Estimates from a network trained on simulations for possibly hypothetical materials

ML-DFT (r2SCAN) run on orthorhombic BrCuHgSe in #55 finished: m_e* = 0.259 m0
ML-r²SCAN+rVV10 run on LaMnInTe3 in Pnma finished: m_e* = 1.93 m0
ML-r²SCAN+rVV10 run on triclinic C18H18N4O10S2 in #2 finished: m_e* = 6.3 m0
ML-r²SCAN+rVV10 run on rhombohedral AsBaClMg in #160 finished: m_e* = 0.45 m0
ML-DFT (r2SCAN) run on monoclinic Ba2Cu2F12GdNa in #6 finished: m_e* = 22.3 m0
ML-r²SCAN+rVV10 run on tetragonal Br4Na10O3 in #139 finished: m_e* = 0.36 m0
ML-r²SCAN+rVV10 run on Nd3KGeSe7 in P63 finished: m_e* = 0.76 m0
ML-DFT (r2SCAN) run on monoclinic NaO7ScSrTi2 in #14 finished: m_e* = 1.05 m0